All values below are estimates from a machine-learned model of what the named method would give, not calculations or measurements. Some random noise has been added.

System: the nearest-neighbour configuration of Hf on the Ga sublattice and the P-on-In substitution in crystalline InGaZnO4, with Ga and Zn ordered in rows (remark: all defects neutral); functional: ML-estimated HSE06; binding energy: 0.3 eV.
Within ML-estimated HSE06, the total binding energy for a single NAs3V defect in silicon (remark: all defects neutral) comes to 8.0 eV.
Evaluating the defect-pair binding energy for one Nb atom in place of a host In atom in the first coordination shell of a vacant Ga site in In0.5Ga0.5As, with In and Ga in alternate (001) planes (the real alloy is mostly random) (remark: all defects neutral) with ML-estimated HSE06 gives about 1.90 eV.
Density functional theory with ML-estimated HSE06 puts the binding energy of the added interstitial for an interstitial Ru atom attached to a monovacancy with one Se substituted in its first shell in silicon (remark: all defects neutral) at about 3.60 eV.
Method: ML-estimated r2SCAN; property: relaxed separation energy per unit area; structure: Ir(111) deposited over 2/3 ML of S on A-type sesquioxide-type La2O3(0001) (remark: not checked against measurements); value: 0.28 J/m2.
The ML-estimated HSE06 pairwise binding energy for the C_O substitutional defect paired with one Cu atom in an interstitial position at nearest-neighbour distance in Y2O3 (Ia-3) (remark: all defects neutral) is 4.0 eV.
In ML-estimated r2SCAN, the work of adhesion (energy per area to part the interface into relaxed surfaces, leaving the impurity where the energy is lower) associated with Cr(110) on VSi-ended A15-type V3Si(001) with B at a coverage of 1/3 ML where the two meet (remark: not checked against measurements) is 4.3 J/m2.
